ML-r²SCAN+rVV10 predicts that amorphous Zr61Fe26Ta13 oxide (remark: a learned potential made the glass) has a mass density of 5.88 g/cm3. ML-r²SCAN+rVV10 predicts that amorphous SnAlTeOx (Sn:Al:Te = 41:34:25) (remark: a learned potential made the glass) has a mass density of 5.35 g/cm3.